Surrogate-model predictions for known or invented materials

Pt5Ga3 on Ge(110) by ML-DFT (r2SCAN) → interfacial energy 0.3 J/m2
Si (001) with a ZrTe3 overlayer, with As segregation by ML-DFT (r2SCAN) → interfacial energy 0.6 J/m2
β-Ga2O3 (001) with a Ni2Ge overlayer by ML-DFT (r2SCAN) → interfacial energy 1.7 J/m2
diamond (110) with an Y overlayer by ML-DFT (r2SCAN) → interfacial energy 2.6 J/m2
InAlP2 (001) with a PtGe overlayer by ML-DFT (r2SCAN) → interfacial energy 0.6 J/m2
AlGaN2 (000-1) with a LaZn4 overlayer by ML-DFT (r2SCAN) → interfacial energy 1.0 J/m2
GaN (10-10) with a CuZn overlayer by ML-DFT (r2SCAN) → interfacial energy 1.6 J/m2
β-Ga2O3 (100) with a V3Rh overlayer by ML-DFT (r2SCAN) → interfacial energy -0.1 J/m2
AlGaAs2 (110) with a Rh2Sn overlayer by ML-DFT (r2SCAN) → interfacial energy 0.5 J/m2
SiGe (001) with a HfGe overlayer by ML-DFT (r2SCAN) → interfacial energy 1.3 J/m2
ZnSe (110) with a CuGa2 overlayer by ML-DFT (r2SCAN) → interfacial energy 0.7 J/m2
In2AsP (110) with a Hf overlayer by ML-DFT (r2SCAN) → interfacial energy -1.2 J/m2